# Learned estimates of DFT results (not first-principles results)

YMn3Cu4Sb3O14 [P312], absolute temperature 300 K by ML-r2SCAN+U → monoisotopic lattice thermal conductivity 3.2 W/m·K
monolayer GaSe contacted by VTe2 by ML-r2SCAN+rVV10 → unrelaxed interfacial cleavage energy 0.3 J/m^2